Within ML-DFT (r2SCAN), TiCoGa (R3m) is found to have a net magnetization of 0.001 μ_B/atom.
HfRu2Au (P4mm) was studied in ML-DFT (r2SCAN), where its lowest plasma frequency ω_p equals 3.05 eV.
Within ML-DFT (r2SCAN), Sr3MnSn2O9 (P-3m1) is found to have a T_MFA of 42 K.
CrNi6Zn (P4/mmm) was studied in ML-DFT (r2SCAN), where its density of states at the Fermi energy including spin-orbit interaction equals 0.86 per eV per atom.
RbGa3S5 (P21/c) was studied in ML-DFT (r2SCAN), where its r2SCAN band gap without spin-orbit coupling equals 3.17 eV.
Within ML-DFT (r2SCAN), Am63Ge (Fm-3m) is found to have a volume of 32.0 A^3/atom.
lithium zinc iodide (Li2ZnI4) (I-4) was studied in ML-r²SCAN shifted to the HSE06 gap with spin–orbit coupling, where its coefficient of direct absorption for 589 nm light equals 0.0 per μm.
Within ML-DFT (r2SCAN), Ca3Sc2O5Te (P4/mmm) is found to have a single-crystal elastic constant C13 of 50 GPa.
Th5CdAs4 (R-3m) was studied in ML-r²SCAN+rVV10, where its volume equals 27.3 A^3/atom.
Hf14V12Cu3Ru4Au (I-4) was studied in ML-DFT (r2SCAN), where its interband ε_2 at 0.5 eV equals 81.
Ag2Cr2GeS6 (C2/m) (at 300 K) was studied in ML-r²SCAN+rVV10, where its upper cut-off frequency enclosing 50% of the integrated spectral thermal conductivity κ(ω) equals 68.6 cm-1.
MoBiAs (R3m) was studied in ML-r²SCAN+rVV10, where its dip reflectance equals 45.8 %.